Estimates for ideal, clean interfaces

Crystal	Method	Remark	Work per unit area to separate the interface into two free surfaces [J/m2]
film of Ibam SiSe2(100) on C2/m AlNbO4(001)	ML-predicted r2SCAN+rVV10	-	0.15
Pnnm CuSe2(101) on Immm V3B4(001)	ML-predicted r2SCAN+rVV10	-	3.55
Pm-3m BaNbO3(100) on P43212 Cu2S(101)	ML-predicted r2SCAN+rVV10	this method failed a lab check: work of separation	1.41
film of P6_222 TaGe2(0001) on P6/mmm YCu5(0001)	ML-predicted r2SCAN+rVV10	-	3.67
film of I4/mcm CoSn2(101) on Fm-3m ScSb(100)	ML-predicted r2SCAN+rVV10	-	0.95
film of Pm-3m ScAl3(110) on Pm-3n V3Sb(110)	ML-predicted r2SCAN+rVV10	-	4.58
Cmcm BaZnOS(011) on C2/m As2Te3(001)	ML-predicted r2SCAN+rVV10	-	0.51
film of Pm-3m CuAu3(111) on P6_3/mmc PdTe(0001)	ML-predicted r2SCAN+rVV10	-	1.92